Machine-learning estimates, not calculations

| formula | symmetry | case | method | remark | result |
|---|---|---|---|---|---|
| ZrO2 | - | Hf(i), q = +4, tetragonal | ML-estimated HSE06 | - | long-range migration barrier 2.41 eV |
| low quartz (SiO2) | - | interstitial K atom next to As at a site normally held by O | ML-HSE06 | shallow levels aren't counted | thermodynamic +3/+2 level above the valence band 0.67 eV |
| theta-Al2O3 | - | Cr interstitial next to an extra, interstitial H atom | ML-HSE06 | - | charge-conserving binding energy for Cr_i(+1) + H_i(+1) → Cr_i–H_i(+2) -0.34 eV |
| zinc-blende InP | F-43m | one B atom in place of a host In atom directly beside Ni at an interstitial site | ML-predicted HSE06 | shallow levels aren't counted | +1/0 ionization level above the VBM 0.44 eV |
| wurtzite ZnO | - | C on O's site next to Na on Zn's site | estimated HSE06 | - | binding energy (positive if they attract) (C_O(+1) + Na_Zn(-1) → C_O–Na_Zn(0)) 1.04 eV |
| zinc-blende GaAs | F-43m | complex of Sr on the Ga sublattice and one Fe atom in an interstitial position at nearest-neighbour separation | ML-HSE06 | - | binding energy (positive if they attract) (Sr_Ga(-1) + Fe_i(+1) → Sr_Ga–Fe_i(0)) 0.5 eV |
| cassiterite (SnO2) | - | nearest-neighbour pair of substitutional Li on the Sn site and the Sn monovacancy | ML-HSE06 | - | binding energy of the neutral pair 2.18 eV |
| InGaZnO4 | P2/m | complex of Hf on the In site and Sc replacing an In atom, an ordered alloy | ML-HSE06 | - | energy gain upon Hf_In(+1) + Sc_In(0) → Hf_In–Sc_In(+1) 0.14 eV |